Estimates, from a fitted model

For each compound: ML-estimated ionization energy [electron-volts]; ML-estimated shear modulus [gigapascals]
As2MgSe4: 5.9 15.9
ordered SnSe0.5S0.5: 4.9 20.9
CuFMgSe: 5.2 31.4
CH6NZrCl3: 7.4 8.4
Ba3N6Si2Zn2: 2.9 45.9
Rb0.75Ba1.01Ag0.25Sb: 2.4 13.0
P3Rb5Sn: 2.4 8.6
LiY0.96Al0.04F4 (space group I41/a, #88): 10.2 35.3
Li0.2Zn0.5Ge1.8Ga0.5N3: 6.5 88
AsBeGeP: 5.7 60
CH5N2SnCl3 (space group Pm-3m, #221): 6.8 6.2
Cs5SnAs3: 2.2 6.6
CdSb2Sn: 4.9 18.5
Na0.15Cu0.85SbS2: 5.1 21.7
Cu2Te3Zr: 5.1 23.1
ZrS0.52Se1.48: 6.4 24.6
H16SnC6P2Br2: 6.7 5.1
Co2S3Sn: 5.3 49.5
Br3CLiN2Sr2 (space group Fd-3m, #227): 6.2 15.3
BaFMgSe: 4.4 27.8
BaFSZn: 4.9 30.6
ordered Sn0.5Ge0.5P: 5.0 34.4
AlBa2LiN8Si4: 4.0 85
MgCa3AgGe3As7: 4.5 29.4
CsK2As: 1.8 7.1
La10S27Y9 (space group C2/m, #12): 6.4 33.0
As6Ba5Si2: 3.5 22.1
RbBeSb: 3.1 21.5
H6SbCCl3O: 7.0 5.4
Mg2P2Sr: 4.6 42.2